{"formula": "amorphous Ba61Ni20Si19 oxide", "xc": "ML-r2SCAN+rVV10", "remark": "a learned potential made the glass", "density [g/cm³]": 5.17}
{"formula": "B₂O₃–Al₂O₃–SiO₂–Nb₂O₅ glass (37.4 mol% B₂O₃, 24.3 mol% Al₂O₃, 26.1 mol% SiO₂, 12.2 mol% Nb₂O₅)", "xc": "ML-r2SCAN+rVV10", "remark": "a learned potential made the glass", "density [g/cm³]": 2.66}
{"formula": "amorphous Co24B43Fe27Ta6", "xc": "ML-r²SCAN", "remark": "a learned potential made the glass", "density [g/cm³]": 8.23}
{"formula": "amorphous Hf45Zr21Si18Al16 oxide", "xc": "ML-r2SCAN+rVV10", "remark": "a learned potential made the glass", "density [g/cm³]": 6.47}
{"formula": "non-crystalline Ti₅₅Nb₂₇Si₁₈", "xc": "ML-r²SCAN", "remark": "a learned potential made the glass", "density [g/cm³]": 5.61}
{"formula": "ZrO₂–ZnO–Nb₂O₅ glass (62.6 mol% ZrO₂, 25.7 mol% ZnO, 11.7 mol% Nb₂O₅)", "xc": "ML-r2SCAN+rVV10", "remark": "a learned potential made the glass", "density [g/cm³]": 5.38}
{"formula": "GeO₂-SnO₂ glass (molar ratio 70:30)", "xc": "ML-r2SCAN+rVV10", "remark": "a learned potential made the glass", "density [g/cm³]": 4.59}
{"formula": "Mg₀.₈₉Zn₀.₁₁O₀.₆₂N₀.₂₅ glass", "xc": "ML-r2SCAN+rVV10", "remark": "a learned potential made the glass", "density [g/cm³]": 3.10}
{"formula": "amorphous Si83B12Li5 oxide", "xc": "ML-r2SCAN+rVV10", "remark": "a learned potential made the glass", "density [g/cm³]": 2.18}
{"formula": "SiO₂–B₂O₃–Nb₂O₅–GeO₂ glass (55.1 mol% SiO₂, 16.7 mol% B₂O₃, 11.5 mol% Nb₂O₅, 16.7 mol% GeO₂)", "xc": "ML-r2SCAN+rVV10", "remark": "a learned potential made the glass", "density [g/cm³]": 2.72}
{"formula": "ZnO–SnO₂–MgO glass (55 mol% ZnO, 31 mol% SnO₂, 14 mol% MgO)", "xc": "ML-r2SCAN+rVV10", "remark": "a learned potential made the glass", "density [g/cm³]": 5.76}
{"formula": "SnO₂-Ga₂O₃-ZnO glass (molar ratio 81.3:7:11.8)", "xc": "ML-r2SCAN+rVV10", "remark": "a learned potential made the glass", "density [g/cm³]": 6.39}
{"formula": "amorphous Si74Ni12B14", "xc": "ML-r²SCAN", "remark": "a learned potential made the glass", "density [g/cm³]": 4.08}
{"formula": "In₂O₃–PbO–ZnO glass (25.8 mol% In₂O₃, 47.8 mol% PbO, 26.4 mol% ZnO)", "xc": "ML-r2SCAN+rVV10", "remark": "a learned potential made the glass", "density [g/cm³]": 7.31}
{"formula": "amorphous In51Ta31Hf18 oxide", "xc": "ML-r2SCAN+rVV10", "remark": "a learned potential made the glass", "density [g/cm³]": 7.81}
{"formula": "amorphous Ni58Hf22Y20 oxide", "xc": "ML-r2SCAN+rVV10", "remark": "a learned potential made the glass", "density [g/cm³]": 6.81}
{"formula": "non-crystalline Al₅₅Ni₃₈Zr₇", "xc": "ML-r²SCAN", "remark": "a learned potential made the glass", "density [g/cm³]": 5.28}
{"formula": "Te₅₇Se₂₁Ge₁₄As₈ glass", "xc": "ML-r2SCAN+rVV10", "remark": "a learned potential made the glass", "density [g/cm³]": 5.15}
{"formula": "HfO₂–Y₂O₃ glass (72.6 mol% HfO₂, 27.4 mol% Y₂O₃)", "xc": "ML-r2SCAN+rVV10", "remark": "a learned potential made the glass", "density [g/cm³]": 7.70}
{"formula": "SiO₂–TiO₂–Y₂O₃–HfO₂ glass (48.4 mol% SiO₂, 31.2 mol% TiO₂, 7.5 mol% Y₂O₃, 12.9 mol% HfO₂)", "xc": "ML-r2SCAN+rVV10", "remark": "a learned potential made the glass", "density [g/cm³]": 3.98}
{"formula": "TiO₂–ZrO₂–La₂O₃ glass (57.1 mol% TiO₂, 37 mol% ZrO₂, 5.8 mol% La₂O₃)", "xc": "ML-r2SCAN+rVV10", "remark": "a learned potential made the glass", "density [g/cm³]": 4.83}
{"formula": "ZnO–La₂O₃–B₂O₃ glass (65.8 mol% ZnO, 25.5 mol% La₂O₃, 8.7 mol% B₂O₃)", "xc": "ML-r2SCAN+rVV10", "remark": "a learned potential made the glass", "density [g/cm³]": 5.69}
{"formula": "TeO₂–Y₂O₃–SiO₂ glass (49.4 mol% TeO₂, 23.5 mol% Y₂O₃, 27.2 mol% SiO₂)", "xc": "ML-r2SCAN+rVV10", "remark": "a learned potential made the glass", "density [g/cm³]": 4.82}
{"formula": "Ge₄₀Se₂₆Sb₂₄Te₁₀ glass", "xc": "ML-r2SCAN+rVV10", "remark": "a learned potential made the glass", "density [g/cm³]": 5.33}
{"formula": "Sb₅₄Te₄₆ glass", "xc": "ML-r2SCAN+rVV10", "remark": "a learned potential made the glass", "density [g/cm³]": 5.98}
{"formula": "S₄₇Se₄₂Ge₁₁ glass", "xc": "ML-r2SCAN+rVV10", "remark": "a learned potential made the glass", "density [g/cm³]": 3.19}
{"formula": "non-crystalline Fe₆₈B₂₆Mg₆", "xc": "ML-r²SCAN", "remark": "a learned potential made the glass", "density [g/cm³]": 6.70}
{"formula": "Bi₂O₃–ZrO₂–TiO₂ glass (53.8 mol% Bi₂O₃, 29.2 mol% ZrO₂, 16.9 mol% TiO₂)", "xc": "ML-r2SCAN+rVV10", "remark": "a learned potential made the glass", "density [g/cm³]": 7.57}
{"formula": "Se₅₂Ge₄₄Te₄ glass", "xc": "ML-r2SCAN+rVV10", "remark": "a learned potential made the glass", "density [g/cm³]": 4.67}
{"formula": "In₂O₃-SnO₂-ZnO glass (molar ratio 44.9:33.3:21.7)", "xc": "ML-r2SCAN+rVV10", "remark": "a learned potential made the glass", "density [g/cm³]": 6.69}
{"formula": "non-crystalline Ti₅₂Al₄₂P₆", "xc": "ML-r²SCAN", "remark": "a learned potential made the glass", "density [g/cm³]": 3.91}
{"formula": "amorphous Zr75La16Ti9 oxide", "xc": "ML-r2SCAN+rVV10", "remark": "a learned potential made the glass", "density [g/cm³]": 5.52}